BaTe [P63/mmc, no. 194], (11-24)-oriented surface / ML-r²SCAN+rVV10 / surface energy per unit area: 0.5 J/m^2
β-In0.5Al0.5GaO3/β-AlGa0.5In0.5O3 heterostructure, pseudomorphic on β-Al0.25Ga1.75O3(010) / an ML model of a dielectric-dependent hybrid + spin-orbit coupling (remark: this method failed a lab check) / hole barrier from β-Al0.5In0.5GaO3 into β-AlIn0.5Ga0.5O3: 0.3 eV
NaLa7Bi7AtO32 [P2, no. 3] / ML-HSE / estimated band gap E_g: 1.9 eV
Ag2ZnTiSeS3 [Cm, no. 8], selenium monovacancy, in the growth that favours it most / ML-r²SCAN with HSE06 band edges (remark: further charges may be stable) / defect formation enthalpy with the Fermi energy at midgap: 2.2 eV
Ba5Ta4O15 [P-3m1, no. 164], barium-site lithium / ML-HSE (remark: further charges may be stable) / trap level E_t − E_v (0/−1): 0.6 eV
O4H4CuIN2S [P-1, no. 2] / ML-r²SCAN+rVV10 / m_h*: 7 m0
Ca3SiO [Imma, no. 74], silicon-site nitrogen / ML-HSE (remark: further charges may be stable) / trap level E_t − E_v (+1/0): 0.4 eV
Sr2ScAu3Ga4 [P-4m2] / ML-r²SCAN / B_0: 72 GPa
CoIn [P63/mmc, no. 194], (11-28)-oriented surface / ML-r²SCAN / surface energy per unit area: 1.1 J/m^2
Ni2GeP [P63/mmc] / ML-r²SCAN / room-temperature resistivity: 13 uOhm cm
monolayer h-BN on Tl(10-10) / ML-r²SCAN+rVV10 with HSE06 band edges (remark: this method failed a lab check) / Φ_Bn: 2.3 eV
Cd6SiTe8 [Imm2, no. 44] / ML-r²SCAN+rVV10 / estimated band gap E_g: 0.9 eV
Mg5Rh [I4/mmm, no. 139], neutral magnesium monovacancy, Mg-rich / ML-r²SCAN / formation enthalpy: 0.9 eV
Sc2MgS [R-3m, no. 166] / ML-r²SCAN / room-temperature resistivity: 39 uOhm cm
Sr3WO6 [P21/c, no. 14], strontium-site holmium / ML-r²SCAN with HSE06 band edges (remark: further charges may be stable; 4f levels left out) / trap level E_t − E_v (+1/0): 3.9 eV
Ni4ZnGa3 [R3, no. 146], (10-14)-oriented surface / ML-r²SCAN / WF: 4.6 eV